Predictions of a model fitted to DFT for real and hypothetical materials:

ML-r²SCAN gives PdRu5Zn6 in No. 71 a lowest unscreened intraband plasma energy over electric-field directions of 3.82 eV. ML-r²SCAN gives HfZrCu2 in Cm a ρλ product along the least favorable axis of 24.0 ×10⁻¹⁶ Ω m². ML-r²SCAN predicts that Cr2CsH6In3O14 in No. 166 has an electronic polarizability α_e of 32.7 Å³ per formula unit. ML-r²SCAN shifted to the HSE06 gap + spin-orbit coupling gives Cl4InK2Tl in No. 10 an α at 589 nm (direct transitions only) of 0.0 per μm. ML-r²SCAN+U predicts that Mn2O8Sb2Zn in No. 4 has an E of 140 GPa. ML-r²SCAN predicts that ClErMoO3 in No. 62 (at T = 300 K) has a phonon frequency below which 50% of the heat is carried of 57.7 1/cm. ML-r²SCAN gives Zr9ZnCuPt5 in P4/mmm a C12 of 125 GPa. ML-r²SCAN gives Al3Pd12Ta in No. 123 an average interband ε₂ between 800 and 2500 nm of 33.9.